## Pd$_3$Se$_2$ (C2/c)
ML-HSE06 results
predicted band-gap energy: 0.00 eV

## hexagonal WS$_2$(0001) with a tetragonal MnIr(110) overlayer
ML-r²SCAN+rVV10 results
remark: this method failed a lab check
work of separation: 1.34 J/m²

## GaAl$_4$N$_5$ (Imm2), Mg at the Ga position
ML-HSE06 results
remark: further charges may be stable
(-1/0) defect level above the top of the valence band: 0.69 eV

## BaCd$_2$Cl$_6$ (P-31m)
ML-r2SCAN results
G: 10.2 GPa

## YSb$_3$Se$_6$ (P2$_1$/m)
ML-r²SCAN and r²SCAN+rVV10 results
ε$_{inf}$: 11.8

## CaMn$_2$Si$_4$O$_{12}$ (P-1)
ML-r²SCAN+U results
effective mass of a hole (m*$_h$): 9.1 mₑ

## FeGaO$_3$ (R-3)
ML-r²SCAN+U and HSE06 results
total (electronic + ionic) dielectric constant: 17.6

## LaAl$_3$C$_3$ (R3m)
ML-r2SCAN results
ε$_{inf}$: 11.4

## MgSTe (Te content 68.75%)/MgS heterojunction, coherently strained to (001)-oriented MgS$_{0.3125}$Te$_{0.6875}$
ML-HSE06 + SOC results
remark: this method failed a lab check
valence-band edge of the first layer above that of the second layer: 1.28 eV

## K$_3$Sr$_3$Mn$_4$InBr$_{18}$ (Pnma)
ML-r²SCAN+U+rVV10 results
m$_e$*: 3.7 mₑ

## P2O3 (Pccn), neutral P vacancy, P-rich
ML-r2SCAN results
defect formation energy: 2.03 eV

## cubic InAs(110)/antifluorite Na$_2$O(110), coincidence cell 2
ML-r²SCAN+rVV10 with HSE06 band edges results
valence-band edge of the film above that of the substrate: 2.35 eV